Rough figures, taken from calculations and perturbed at random

approximate DFT-HSE06 run on baddeleyite-type HfO2, tungsten-sulfur pair (W_{Hf}–S_{O}) (remark: some electrons of S_O–W_Hf(-4) may be the host's own; some electrons of W_Hf(-3) may be the host's own; a level of S_O–W_Hf may be missing) finished: binding energy E_b for (S_{O}-W_{Hf})^{-4} from S_{O}^{-1} + W_{Hf}^{-3} (isolated defects minus complex) = 1.5 eV
approximate DFT-HSE06 run on alpha-quartz O2Si (space group #154), vacancy-sulfur pair (V_{Si}–S_{O}) finished: (0/-2) charge transition level above the VBM = 5.54 eV
approximate DFT-HSE06 run on alpha-Al2O3 (space group R-3c), Ge on Al's site next to Zn on Al's site finished: (+1/0) charge transition level above the VBM = 0.33 eV
approximate DFT-HSE06 run on Si-I, tellurium-germanium pair (Te_{Si}–Ge_{Si}) finished: binding energy E_b for (Ge_{Si}-Te_{Si})^{+1} from Ge_{Si}^{0} + Te_{Si}^{+1} (isolated defects minus complex) = 0 eV
approximate DFT-r2SCAN run on 4H-CSi (space group #186), chromium hopping between interstitial positions, charge state +1, unpaired electrons: 1 (remark: If the spin changes on the way, to 3 unpaired electrons, the barrier in r2SCAN could be as low as 3.01 eV; If the spin changes on the way, to 3 unpaired electrons, the barrier in HSE06 could be as low as 3.01 eV; If the spin changes on the way, to 5 unpaired electrons, the barrier in r2SCAN in the smaller cell could be as low as 3.12 eV) finished: migration energy in the (0 0 1) plane = 2.82 eV